Compound, Symmetry, System, Functional, Remark, Transition level above valence band (+1/0) [eV]
SrAu2O4, I41/a, Br on O's site, ML-r²SCAN with HSE06 band edges, further charges may be stable, 2.50